Surrogate-model predictions

ML-HSE06 gives a nitrogen–rhenium defect pair (N_O–Re_Hf) in monoclinic HfO2 (No. 14) a binding energy (positive if they attract) (N_O(+4) + Re_Hf(+3) → N_O–Re_Hf(+7)) of -2.28 eV.